Approximate values from a learned model for known or invented materials

| compound | theory | remark | work per unit area to separate the interface into two free surfaces [J/m2] |
|---|---|---|---|
| trigonal magnesium iodide (0001)/orthorhombic Sr2SnS4 (010) | ML-r²SCAN+rVV10 | this method failed a lab check | 0.23 |
| orthorhombic copper germanium telluride (010)/orthorhombic RbO (011), coincidence cell 2 | ML-r²SCAN+rVV10 | this method failed a lab check | 0.34 |
| monoclinic SrBi2O4 (100)/rhombohedral calcium cyanamide (01-12), coincidence cell 2 | ML-r²SCAN+rVV10 | this method failed a lab check | 0.36 |
| orthorhombic antimony selenide (100)/orthorhombic perovskite SrNbO3 (010) | ML-r²SCAN+rVV10 | this method failed a lab check | 1.13 |
| rhombohedral cadmium cyanamide (11-20)/rhombohedral boron (11-20), coincidence cell 2 | ML-r²SCAN+rVV10 | this method failed a lab check | 2.15 |
| Pm-3n Nb3Pt(100) on R-3m NaHoS2(10-14) | ML-r²SCAN+rVV10 | this method failed a lab check | 1.67 |
| orthorhombic strontium hafnate (010)/orthorhombic MgTe2O5 (010) | ML-r²SCAN+rVV10 | this method failed a lab check | 1.39 |
| tetragonal zinc diphosphide (001)/pyrite-type palladium diarsenide (100) | ML-r²SCAN+rVV10 | this method failed a lab check | 0.93 |
| monoclinic bismuth oxide (10-1)/tetragonal tin(IV) fluoride (001), coincidence cell 2 | ML-r²SCAN+rVV10 | this method failed a lab check | 0.23 |
| P4/nmm NaMgAs(101) on P63/mmc GaS(0001) | ML-r²SCAN+rVV10 | this method failed a lab check | 0.26 |
| orthorhombic molybdenum trioxide (100)/tetragonal Ca3BN3 (100) | ML-r²SCAN+rVV10 | this method failed a lab check | 1.36 |
| tetragonal tantalum arsenide (103)/rhombohedral lanthanum aluminate (01-12) | ML-r²SCAN+rVV10 | this method failed a lab check | 1.27 |
| Cmcm ZrTe5(021) on Pna21 CdP2(010) | ML-r²SCAN+rVV10 | this method failed a lab check | 0.40 |
| B1 potassium fluoride (100)/trirutile magnesium antimonate (001) | ML-r²SCAN+rVV10 | this method failed a lab check | 0.99 |
| tetragonal titanium hydride (101)/tetragonal Ca4As2O (001) | ML-r²SCAN+rVV10 | this method failed a lab check | 0.82 |
| Fm-3m SrF2(111) on P-3m1 HfSe2(0001) | ML-r²SCAN+rVV10 | this method failed a lab check | 0.26 |
| cubic rubidium hydride (110)/orthorhombic Sr3As4 (010), coincidence cell 2 | ML-r²SCAN+rVV10 | this method failed a lab check | 0.61 |
| columbite-type magnesium niobate (100)/cubic silicon (100) | ML-r²SCAN+rVV10 | this method failed a lab check | 1.39 |
| trigonal tantalum hemicarbide (0001)/orthorhombic perovskite potassium niobate (100) | ML-r²SCAN+rVV10 | this method failed a lab check | 1.11 |
| tetragonal tin monoxide (001)/cubic carbon (110) | ML-r²SCAN+rVV10 | this method failed a lab check | 1.75 |
| cubic indium phosphide (110)/cubic carbon (100), coincidence cell 3 | ML-r²SCAN+rVV10 | this method failed a lab check | 2.65 |
| R-3c Ni3C(01-12) on Pnma ZrGe(110), fit 3 | ML-r²SCAN+rVV10 | this method failed a lab check | 3.74 |
| P-3m1 MgBr2(0001) on I-42m Cu2CdGeTe4(001), fit 2 | ML-r²SCAN+rVV10 | this method failed a lab check | 0.20 |
| hexagonal tungsten diselenide (0001)/silicon carbide (110) [F-43m] | ML-r²SCAN+rVV10 | this method failed a lab check | 0.37 |
| cubic gallium antimonide (110)/monoclinic indium tantalate (010) | ML-r²SCAN+rVV10 | this method failed a lab check | 0.64 |
| Pm-3m PrHg(110) on I41md NbAs(001) | ML-r²SCAN+rVV10 | this method failed a lab check | 2.97 |
| L12 VRh3 (100)/orthorhombic perovskite barium titanate (010) | ML-r²SCAN+rVV10 | this method failed a lab check | 2.19 |
| B1 lithium fluoride (100)/Pr2IrO5 (100) [Pnma] | ML-r²SCAN+rVV10 | this method failed a lab check | 0.69 |
| Pm-3m Cu3Au(111) on F-43m AlP(110) | ML-r²SCAN+rVV10 | this method failed a lab check | 1.70 |
| cubic calcium oxide (100)/cubic bismuth orthosilicate (110) | ML-r²SCAN+rVV10 | this method failed a lab check | 0.89 |
| orthorhombic V3B4 (001)/B35 CoSn (0001) | ML-r²SCAN+rVV10 | this method failed a lab check | 4.45 |
| Fm-3m NaBr(110) on Fm-3m CaF2(110) | ML-r²SCAN+rVV10 | this method failed a lab check | 0.55 |